Estimates, from a fitted model

ML-estimated volume per atom [Å^3]:
UAg₂V₂H₂CO₈, 12.06
USiTe, 24.3
U-Cd-Fe compound UCdFe, 18.93
Ga1 K1 O10 P2 U1, 14.66
Pr-Th compound Pr₅Th₃, 34.3
NpS₅ (neptunium sulfide), 23.8
Pu6P17Pd6, 18.07
NaLiUO₆ (sodium lithium uranium oxide), 12.18
ThGa₄Si₂ (thorium gallium silicide), 19.13
KNpAgTe3, 32.2
NiP2U, 15.93
As8 Np1 S18, 24.5
Th-Ga compound ThGa₃ (Pm3̄m), 20.8
Al2 Ni1 Po1, 20.2
F1 K1 Ni1 O4 U1, 14.81
La₅MgU₃O₁₆ (lanthanum magnesium uranium oxide), 14.39
Ge3 La4 O5 S4 U3, 19.67
NaUAs2O9, 14.63
Er-U compound ErU, 26.5
Dy₃Pa₀.₅₄Sb₀.₄₆O₇, 13.91
NaUHSO7, 13.55
Ge2 Pd5 Th3 Tm1, 20.7
U-Al compound UAl₅, 18.90
Cl33 Cs2 In6 Na1 Th3, 29.1